At the ML-DFT (r2SCAN) level, hexagonal La6PrGe6 (space group P6/mmm, hexagonal) shows a Poisson coefficient of 0.263. At the ML-DFT (r2SCAN) level, rhombohedral InAgF6 (space group R-3, rhombohedral) shows a Poisson coefficient of 0.168. At the ML-r2SCAN+rVV10 level, Li2LaInTe4 (space group P2/m) shows a Poisson coefficient of 0.279. According to ML-DFT (r2SCAN), orthorhombic PtY2O4 (space group Cmce, orthorhombic) has a Poisson coefficient of 0.373. At the ML-DFT (r2SCAN) level, orthorhombic Rh4SbTe3 (space group Cmcm, orthorhombic) shows a Poisson coefficient of 0.337. At the ML-DFT (r2SCAN) level, rhombohedral CaSr8Ba6 (space group R-3, rhombohedral) shows a Poisson coefficient of 0.275. At the ML-DFT (r2SCAN) level, tetragonal RhPtCaP2 (space group I-4m2, tetragonal) shows a Poisson coefficient of 0.353. At the ML-r2SCAN+rVV10 level, monoclinic BiLaLi2Se4 (space group P2/m, monoclinic) shows a Poisson coefficient of 0.264. At the ML-DFT (r2SCAN) level, tetragonal ZnAu2Pt (space group P4/mmm, tetragonal) shows a Poisson coefficient of 0.361. At the ML-DFT (r2SCAN) level, trigonal Ni2PdCaGe2 (space group P-3m1, trigonal) shows a Poisson coefficient of 0.308. At the ML-DFT (r2SCAN) level, orthorhombic Zr3AlGe2Te3 (space group Pmmn, orthorhombic) shows a Poisson coefficient of 0.219. According to ML-DFT (r2SCAN), orthorhombic Ni4AuCo3Nd2 (space group Immm, orthorhombic) has a Poisson coefficient of 0.341. According to ML-DFT (r2SCAN), orthorhombic Rh6ZrAl5 (space group Cmmm, orthorhombic) has a Poisson coefficient of 0.329. According to ML-DFT (r2SCAN), orthorhombic V2AuO4 (space group Imm2, orthorhombic) has a Poisson coefficient of 0.344. At the ML-r2SCAN+rVV10 level, Tl2O (space group P31m) shows a Poisson coefficient of 0.279. According to ML-r2SCAN+rVV10, monoclinic scandium thiophosphate (space group P2_1/c, monoclinic) has a Poisson coefficient of 0.264.